Task: estimate the ML model of the study of a defect (r²SCAN, against HSE06's band edges) result for Mg_Ga in ordered In0.25Ga0.75P [P-43m] (remark: further charges may be stable).
Answer: defect's formation energy in mid-gap, under the growth that favours it 0.22 eV

Q: What does ML-r2SCAN give for amorphous La47Ni45Ge8 oxide (remark: a learned potential made the glass)?
A: The static dielectric constant is 19.5.

Q: What does ML-r2SCAN give for BeGaAlTe4 [I-4] (at 300 K)?
A: The isotopically pure lattice thermal conductivity is 8.6 W/(m K).

Q: What does ML-HSE06 give for RbAgClF [P-6m2]?
A: The estimated band gap is 3.26 eV.

Task: estimate the ML-HSE06 result for BePtSiS5 [P21/m].
Answer: estimated band gap 1.80 eV

Q: What does ML-r2SCAN give for β-Ga2O3(-201) with a Fe overlayer?
A: The interface energy is 3.32 J/m².

Q: What does ML-r2SCAN give for Tb2YSi5SnGe5 [P-6] (remark: 4f levels left out)?
A: The estimated band gap is 0.00 eV.

Task: estimate the ML-HSE06 result for Ho7In3TeS3 [P-31m] (remark: 4f levels left out).
Answer: estimated band gap 0.00 eV

Task: estimate the ML-r2SCAN result for PtMn11O24 [Cm].
Answer: shear modulus 69 GPa

Q: What does ML-r²SCAN+rVV10 give for a-Se-Te-Sb (42 at.% Te and 6 at.% Sb, balance Se) (remark: a learned potential made the glass)?
A: The density is 5.16 g/cm³.

Task: estimate the ML-PBEsol result for Sr3Zn7 [Cmmm].
Answer: resistivity at 300 K 47 μΩ cm

Task: estimate the ML-r²SCAN+rVV10 result for amorphous Si55K31Na9P5 oxide (remark: a learned potential made the glass).
Answer: density 2.30 g/cm³

Task: estimate the ML-r2SCAN result for La2Ni3 on AlGaN2(0001).
Answer: interface energy 0.30 J/m²

Q: What does ML-r2SCAN give for ordered PbZr0.6Ti0.4O3 [Cmm2]?
A: The electronic permittivity is 5.81.

Q: What does ML-r2SCAN give for H-terminated diamond(100) with a TaIr overlayer?
A: The interface energy is 2.88 J/m².

Task: estimate the ML-r2SCAN result for SrPdCd2 [Cmcm].
Answer: formation energy -0.52 eV per atom

Task: estimate the ML-r²SCAN with HSE06's shift result for a-Si-Ca-Hf-O (cation ratio Si:Ca:Hf = 84:9:7) (remark: a learned potential made the glass; this method failed a lab check).
Answer: estimated Tauc gap 6.65 eV

Q: What does ML-r²SCAN+rVV10 give for Ti(10-10) on In4Se3(010), coincidence cell 2 (remark: this method failed a lab check)?
A: The work of separation is 2.41 J/m².

Task: estimate the ML-r2SCAN result for Au3Si on top of a-ZrO2, with 4.5 O/nm² at the interface (remark: a learned potential made the glass).
Answer: unrelaxed work of separation 3.36 J/m²

Q: What does ML-r2SCAN give for O2ZnPd3Ga4 [R3m]?
A: The plasma frequency is 4.78 eV.

Q: What does ML-r²SCAN+D3 give for amorphous Ge36Ga19Se32Te13 (remark: a learned potential made the glass)?
A: The estimated gap without tail states is 1.38 eV.

Q: What does ML-r²SCAN+U give for Y2MnFeO6 [P63cm]?
A: The hole mass is 4.9 m_e.

Q: What does ML-r²SCAN+rVV10 give for V_Pu^0 in PuSn2S4 [P4/nnc] (Pu-rich)?
A: The formation energy is 6.47 eV.

Task: estimate the ML-HSE06 with spin–orbit coupling result for the In0.8125Ga0.1875As0.6875P0.3125–Hg0.5Zn0.25Cd0.25S0.1875Se0.8125 heterointerface, coherently strained to (001)-oriented InP (remark: this method failed a lab check).
Answer: hole barrier from the first layer into the second 0.37 eV

Q: What does ML-r²SCAN with HSE06 band edges give for F on O's site in Ge(TeO3)2 [P21/c] (remark: further charges may be stable)?
A: The transition level above valence band (+1/0) is 3.17 eV.

Q: What does ML-r²SCAN+rVV10 with HSE06 band edges give for P-4m2 InGaSb2(001) [zincblende (100)] on P212121 BaGeO3(001)?
A: The valence offset (film less substrate) is 4.34 eV.

Task: estimate the ML-HSE06 with spin–orbit coupling result for Al0.0625Ga0.9375As0.5Sb0.5/In0.75Ga0.25As0.625P0.375 on GaSb(001) (remark: this method failed a lab check).
Answer: hole barrier from the first layer into the second 0.41 eV

Q: What does ML-r2SCAN give for LaZn2Ga2 [I4/mmm]?
A: The shear modulus is 53 GPa.

Task: estimate the ML-r2SCAN result for Ga/Pr site exchange in PrZnGa3 [I-4m2] (charge: 0).
Answer: energy to exchange two nearby atoms 3.24 eV

Task: estimate the ML-r2SCAN result for Zr3Cd on top of a-Al2O3 (remark: a learned potential made the glass).
Answer: unrelaxed work of separation 2.04 J/m²

Task: estimate the ML-r²SCAN with HSE06's shift result for amorphous Si93B4Zn3 oxide (remark: a learned potential made the glass; this method failed a lab check).
Answer: estimated Tauc gap 7.43 eV

Task: estimate the ML-r2SCAN result for amorphous S77Ta23 oxynitride with 36% N (remark: a learned potential made the glass).
Answer: estimated gap with tail states 2.19 eV